ML-DFT-r2SCAN predicts that SrCaTa3NbC8O28 [P1] has a bulk modulus of 46.3 GPa.
ML-DFT-r2SCAN gives C2 Pb3 Sr7 [Pmna, No. 53] a bulk modulus of 31.6 GPa.
ML-DFT-r2SCAN gives Ag1 Ca2 In8 [P4/mmm, No. 123] a bulk modulus of 45.7 GPa.
ML-DFT-r2SCAN predicts that Rh5 Ta1 Zr6 [Immm, No. 71] has a bulk modulus of 169 GPa.
ML-r2SCAN+rVV10 predicts that C$_3$H$_5$LiZn$_4$O [P2$_1$/c, No. 14] has a bulk modulus of 28.7 GPa.
ML-DFT-r2SCAN predicts that As1 Ge4 Hf1 Nb4 Zr2 [Cmmm, No. 65] has a bulk modulus of 165 GPa.
ML-DFT-r2SCAN gives Cu1 P1 Sb1 Sr2 [Pm, No. 6] a bulk modulus of 46.0 GPa.
ML-r2SCAN+rVV10 gives Bi6 Cs1 I12 K1 Te4 [R3, No. 146] a bulk modulus of 14.7 GPa.